# Approximate values from a learned model for materials that may not exist (not calculations)

ZrSbO4F (C2/m) / ML-r²SCAN / estimated band gap: 3.90 eV
sodium digermanate (P21) / ML-r²SCAN / static dielectric constant: 6.01
Ca5Ag3 on InP(001) / ML-r2SCAN with HSE06 band edges (remark: this method failed a lab check) / electron barrier: -0.07 eV
BaNb2O6 (Pbam) / ML-r²SCAN (remark: without LO-TO splitting) / highest zone-center phonon: 865 cm⁻¹
Rh49RuMoY7 (Fm-3m) / ML-r²SCAN (remark: without LO-TO splitting) / highest zone-center phonon: 260 cm⁻¹
ordered Si0.5Sn0.375Ge0.125Se2 (I422), (411) slab, from the bulk band edges / ML-r²SCAN / ionization energy: 5.99 eV
Fe2LaGeC (Cmcm), (001) slab / ML-r²SCAN / work function: 3.10 eV
stack with a mixed oxide of calcium (50%) and tellurium (50%) between amorphous SiO2 and amorphous HfO2 / ML-r²SCAN (remark: a learned potential made the glass; this method failed a lab check; the HfO2 is largely crystalline) / threshold shift: -0.746 V
melt-quenched amorphous Ge0.25S0.75 / ML-r2SCAN+D3 (remark: a learned potential made the glass) / estimated gap without tail states: 2.45 eV
Au2ScPuRb2S6 (C2/c), (110) slab / ML-r2SCAN+rVV10 / ionization energy: 4.54 eV
β-AlIn0.25Ga0.75O3/β-(In0.125Ga0.875)2O3 interface, (001) orientation, at the in-plane lattice constant of β-In0.5Ga1.5O3 / an ML model of a dielectric-dependent hybrid+SOC (remark: this method failed a lab check) / electron barrier from the first layer into the second: -0.64 eV
C14F17N3 (P-1) / ML-r2SCAN+rVV10 / hole mass: 11.3 m_e
Hf2Au contact on AlAs (110) / ML-r²SCAN / interface energy: 0.70 J/m²
PtS2 monolayer/TiSe2 interface / ML-r2SCAN+rVV10 / unrelaxed work of separation: 0.29 J/m²
CrSeBr (Pmmn), (010) surface / ML-r2SCAN+rVV10 / surface energy: 0.21 J/m²
Zn3Te2Se (Cc), N replacing Se (NSe) / ML-HSE (remark: further charges may be stable) / transition level above valence band (0/-1): 0.04 eV
Sc5Si3 on Si(001), with segregated Al / ML-r²SCAN / interface energy: 0.75 J/m²
InPt on amorphous ZrO2 / ML-r²SCAN (remark: a learned potential made the glass) / unrelaxed work of separation: 0.88 J/m²
NiCrO4 (Pnma) / ML-r2SCAN and HSE06 / static dielectric constant: 8.1
NaSr6TaB6O18 (R-3) / ML-HSE / estimated band gap: 5.71 eV
PbFe3Ge2 (Cmmm) / ML-r²SCAN / formation energy: 0.16 eV per atom
CuSrGe (P63/mmc), (10-12) slab / ML-GGA-PBEsol / surface energy: 0.85 J/m²
amorphous Al70Sr16B14 oxide / ML-r2SCAN+rVV10 (remark: a learned potential made the glass) / Young's modulus: 100 GPa
Fe11WNb5Zr2 (P-6m2), (0001) slab / ML-r²SCAN / work function: 3.85 eV